Estimates, from a fitted model

Figure 3. Structure of MnCl0.3I0.7O0.43, whose ML-estimated Debye temperature is 224 K.
The room-temperature ML-estimated elastic constant C11 of Dy1.94Fe0.06O3 is 229 GPa.
We study Ba0.37Cs0.63Fe2Se3, whose ML-estimated band gap energy is 0.64 eV.
At ambient conditions the ML-estimated band gap of Al0.04Ga1.96O3 is 5.2 eV.
The ML-estimated average atomic volume exhibited by Sc3TeAs is 21.2 Å³ per atom.
Moreover, BaAl2PbSe6 has an ML-estimated E_g of 2.19 electron-volts.
GeMo2Si is described by an ML-estimated bulk modulus B of 210 GPa.
At 300 K, MnH4S2O2 has an ML-estimated refractive index of 1.8.